| compound | space group | functional | result |
|---|---|---|---|
| monoclinic MgTa$_6$Zn$_3$O$_{19}$ | No. 12 | ML-r2SCAN, quasi-harmonic to first order | r²SCAN orientation-averaged coefficient of linear thermal expansion at 300 K 5.0 ×10⁻⁶ K⁻¹ |
| SrWSiN4 | P1 | ML-r²SCAN | direction-averaged coefficient of linear thermal expansion (CLTE) at 300 K 5.7 ×10⁻⁶ K⁻¹ |
| Li3TaO4 | C2/m | ML-r2SCAN, quasi-harmonic to first order | r²SCAN orientation-averaged coefficient of linear thermal expansion at 300 K 21.6 ×10⁻⁶ K⁻¹ |
| monoclinic K$_3$NaZnGa$_7$P$_7$ | No. 15 | ML-r2SCAN+rVV10 | direction-averaged coefficient of linear thermal expansion (CLTE) at 300 K 13.6 ×10⁻⁶ K⁻¹ |
| Sr6PN | C2/m | ML-r2SCAN, quasi-harmonic to first order | r²SCAN orientation-averaged coefficient of linear thermal expansion at 300 K 15.5 ×10⁻⁶ K⁻¹ |
| Ti7TaN8 | Fm-3m | ML-r²SCAN | direction-averaged coefficient of linear thermal expansion (CLTE) at 300 K 7.5 ×10⁻⁶ K⁻¹ |
| monoclinic Sc$_7$ZrW$_4$N$_{16}$ | No. 6 | ML-r2SCAN, quasi-harmonic to first order | r²SCAN orientation-averaged coefficient of linear thermal expansion at 300 K 5.2 ×10⁻⁶ K⁻¹ |
| rhombohedral CaAl$_2$C | No. 166 | ML-r2SCAN, quasi-harmonic to first order | r²SCAN orientation-averaged coefficient of linear thermal expansion at 300 K 9.5 ×10⁻⁶ K⁻¹ |
| orthorhombic La$_2$C | No. 64 | ML-r2SCAN+rVV10, quasi-harmonic to first order | r²SCAN orientation-averaged coefficient of linear thermal expansion at 300 K 8.3 ×10⁻⁶ K⁻¹ |
| Ga4RuCo5 | R-3m | ML-r2SCAN, quasi-harmonic to first order | r²SCAN orientation-averaged coefficient of linear thermal expansion at 300 K 11.9 ×10⁻⁶ K⁻¹ |
| tetragonal SrFe$_2$Si$_2$ | No. 139 | ML-r²SCAN | direction-averaged coefficient of linear thermal expansion (CLTE) at 300 K 11.7 ×10⁻⁶ K⁻¹ |
| Y5W2O12 | C2/m | ML-r2SCAN, quasi-harmonic to first order | r²SCAN orientation-averaged coefficient of linear thermal expansion at 300 K 6.6 ×10⁻⁶ K⁻¹ |
| orthorhombic Y$_3$Fe$_4$Si$_6$ | No. 65 | ML-r²SCAN | direction-averaged coefficient of linear thermal expansion (CLTE) at 300 K 9.8 ×10⁻⁶ K⁻¹ |
| trigonal Cr$_2$N (dichromium nitride) | No. 162 | ML-r²SCAN | direction-averaged coefficient of linear thermal expansion (CLTE) at 300 K 8.8 ×10⁻⁶ K⁻¹ |
| orthorhombic Hf$_3$V$_3$Cu$_3$Au | No. 59 | ML-r2SCAN, quasi-harmonic to first order | r²SCAN orientation-averaged coefficient of linear thermal expansion at 300 K 9.8 ×10⁻⁶ K⁻¹ |
| orthorhombic Ca$_2$RuRh$_4$Pt$_4$ | No. 69 | ML-r2SCAN, quasi-harmonic to first order | r²SCAN orientation-averaged coefficient of linear thermal expansion at 300 K 9.4 ×10⁻⁶ K⁻¹ |